ML-DFT (r2SCAN) gives PbTh(PO4)2 in P-1 a hole DOS effective mass of 4.6 mₑ. ML-r2SCAN+rVV10 gives C16H8F3NS3 in P-1 a hole DOS effective mass of 6.7 mₑ.